compound, space group, functional, static dielectric constant
Ba2SmMg2TaO8, Cc, ML-r2SCAN and HSE06, 26
Sr3Sn3Sb4Se4S8, P-1, ML-r2SCAN and r2SCAN+rVV10, 54
LaGeBO5 stillwellite, P31, ML-r2SCAN, 12
NbIrSn, F-43m, ML-r2SCAN, 30
LiBr, F-43m, ML-r2SCAN, 4.5
double perovskite La2ZnIrO6, -, ML-PBEsol+U, 25
In2TeO6, I4/m, ML-r2SCAN+rVV10, 11
LaYGa2O6, Ibca, ML-r2SCANh, 16
C12H14N2O8S2, P21/c, ML-r2SCAN, 4.2
SrAl2Ge2O8, C2/c, ML-r2SCAN, 8
MgNiSb2O7, P-1, ML-r2SCAN+U and HSE06, 10
CoGaPt4S8, F-43m, ML-r2SCAN and PBEsol+U, 19
Cs2LaBr2F3, P1, ML-r2SCAN and HSE06, 8
TlAl31N32, P-43m, ML-r2SCAN, 9
La2ZnO4, Cmce, ML-r2SCAN, 44
RbCu3Sc2Te5, Cmcm, ML-r2SCAN, 22
CoZr4(PO4)6, P-1, ML-r2SCAN+U and HSE06, 9
Mg7VO8, P4/mmm, "ML-r2SCAN+U, with HSE06's ε∞", 9
SrTi2V2GeO11, P3m1, ML-PBEsol+U, 36
LaAs3O9, P1, ML-r2SCAN, 9
SrCa2SnSe4, P2/m, ML-r2SCAN and r2SCAN+rVV10, 28
Ca3Ga3PaSi2O14, P321, ML-r2SCAN, 20
AuAlSe2, P42/m, ML-r2SCAN and r2SCAN+rVV10, 6.1
Lu6Si4Ge2O21, P1, ML-r2SCAN and HSE06, 10
CuGaAl4Se8, P-42m, ML-r2SCAN, 9
BiTiCrO6, P312, ML-r2SCAN and HSE06, 41
KCuGeS3, C2/c, ML-r2SCAN and r2SCAN+rVV10, 9
Sr3Ca6V4As2O24, P-1, ML-r2SCAN, 15
RbGaUCl6, P-31c, "ML-r2SCAN+U, with HSE06's ε∞", 9
Sc2S3, Cmc21, ML-HSEsol, 17
Sn2GeAs4, P-1, ML-r2SCAN and r2SCAN+rVV10, 17
CeTh7O16, P1, ML-r2SCAN, 23